crystal & symmetry & system & functional & result \\
\hline
Na2Y2Hg3 & R-3m & (01-18) surface & ML-RPBE & RPBE adsorption energy of H -0.40 eV \\
Mo₂N (dimolybdenum nitride) & No. 62 & (0 1 3) slab & an ML model of the study of adsorption in HSE06+D4 (starting from r2SCAN's structures) & H adsorption energy (HSE06+D4) -1.13 eV \\
Co3Au2GaAg2 & Fmmm & (001) surface & ML-RPBE & *OOH adsorption energy ΔE from RPBE 4.27 eV \\
(1 0 0)-oriented InNi₄Pr surface & No. 216 & - & ML-RPBE & RPBE adsorption energy of N -0.06 eV \\
(202̄1)-oriented GaZn₁₅ surface & No. 187 & - & an ML model of the study of adsorption in HSE06+D4 (starting from r2SCAN's structures) & F adsorption energy (HSE06+D4) -0.71 eV \\
OsSi & Immm & (001) surface & ML-r2SCAN & ΔE_H* (r2SCAN) -0.56 eV \\
Lu2Fe3O7 & P63/mmc & (10-13) surface & ML-RPBE & *OH adsorption energy ΔE from RPBE -0.93 eV \\
(0001)-oriented Ag₂Al₂Co₁₅ surface & No. 166 & - & ML-r2SCAN & ΔE_H* (r2SCAN) -0.21 eV \\
(1 0 0)-oriented Ag₂MgS₂Se₂Sn surface & No. 4 & - & ML-r2SCAN & OH adsorption energy (r2SCAN) 0.73 eV \\
(0001)-oriented NbTe₁₄V₇ surface & No. 147 & - & ML-RPBE & *CO adsorption energy ΔE from RPBE -1.18 eV \\
NiV₂O₆ (nickel metavanadate) & No. 2 & (0 1 0) slab & an ML model of the study of adsorption in HSE06+D4 (starting from r2SCAN's structures) & NH₃ adsorption energy (HSE06+D4) -1.12 eV \\
(0 0 1)-oriented CuLa₂Pd₂ surface & No. 71 & - & ML-BEEF-vdW, on RPBE's structures & BEEF-vdW hydrogen adsorption energy E_ads -0.41 eV \\